compound; space group; system; theory; remark; result
Ta3SeI7 (2L); -; -; ML-r²SCAN+rVV10; this method failed a lab check; energy per unit area required to separate the layers 0.26 J m⁻²
P6_3/m actinium bromide (11-20) on top of P-3m1 Ba5Nb4O15(0001); -; -; ML-r²SCAN+rVV10 with HSE06 band edges; -; band offset VBM(AcBr3) − VBM(Ba5Nb4O15) -1.6 eV
In0.6875Ga0.3125As/Al0.625Ga0.375As0.25Sb0.75 heterojunction (substrate: InP(001)); -; -; ML-HSE06 with spin–orbit coupling; this method failed a lab check; band offset VBM(In0.6875Ga0.3125As) − VBM(Al0.625Ga0.375As0.25Sb0.75) -0.4 eV
a-B-Co-Mo (35 at.% Co and 17 at.% Mo, balance B); -; -; ML-r²SCAN; a learned potential made the glass; dens. 7.8 g/cm³
Bi2ZnZrO6; R3c; (21-31) surface, from the bulk band edges; ML-HSE06; -; VBM depth below vacuum 6.8 eV
amorphous zinc silicon tellurium oxide (Si/(Zn+Si+Te) = 0.31, Te/(Zn+Si+Te) = 0.26); -; -; ML-r²SCAN+rVV10; a learned potential made the glass; formation energy relative to the pure elements -2.0 eV/atom
CoP; #123; (101) surface; ML-BEEF-vdW, on RPBE's structures; -; ΔE_ads of N* (DFT, BEEF-vdW) 0.7 eV
CuIr3La6; #11; neutral La vacancy defect (VLa), La-rich; ML-r²SCAN; -; E_form 2.0 eV
Sr2Pd2Pt; Immm; (121) surface; ML-RPBE; -; hydrogen adsorption energy calculated with the RPBE functional -0.4 eV
Fm-3m lithium hydride (100) on top of I4/mmm Cs2HgO2(110); -; -; ML-r²SCAN+rVV10 with HSE06 band edges; -; band offset VBM(LiH) − VBM(Cs2HgO2) 1.1 eV
Ca2NiGa3; Cm; -; ML-r²SCAN; -; K0 61 GPa
C16H21IO; #4; -; ML-HSE06; -; predicted electronic band gap 4.5 eV
Mn2Al2O7; C2/m; -; ML-r²SCAN+U; without LO-TO splitting; highest Γ-point phonon frequency 955 1/cm
InAs0.9375Sb0.0625/InAs0.125P0.875 heterojunction (substrate: GaAs(001)); -; -; ML-HSE06 with spin–orbit coupling; this method failed a lab check; band offset CBM(InAs0.125P0.875) − CBM(InAs0.9375Sb0.0625) 0.4 eV
crystalline Mo3Ni on amorphous HfO2 with 7 O/nm² between them; -; -; ML-r²SCAN; a learned potential made the glass; unrelaxed work of adhesion 2.5 J m⁻²
amorphous silicon zirconium tantalum oxide (Si0.82Zr0.11Ta0.07O2.035); -; -; ML-r²SCAN; a learned potential made the glass; energy of formation (E_form) -3.0 eV/atom